ML estimates for known or invented materials

Calculations on Rb3BiO [Cm] with ML-r2SCAN+rVV10 yield an electron density of states mass of 0.6 m_e.
With ML-DFT-r2SCAN, we obtain for CrCu12Ga3 [P4/mmm] a cohesive energy of 3.7 eV/atom.